Estimates from a network trained on simulations for real and hypothetical materials:

ML-r2SCAN with HSE06 band edges run on Ti2Cu3 on CdS(000-1) (remark: this method failed a lab check) finished: n-type SBH = 0.35 eV
ML-r2SCAN with HSE06 band edges run on BaSi6 on Si(110), with segregated Li (remark: this method failed a lab check) finished: n-type SBH = 0.55 eV
ML-r2SCAN with HSE06 band edges run on N-terminated diamond(001) with a CoGa3 overlayer (remark: this method failed a lab check) finished: n-type SBH = 3.31 eV
ML-r2SCAN with HSE06 band edges run on GaAs(001) with a TiH2 overlayer (remark: this method failed a lab check) finished: n-type SBH = 0.49 eV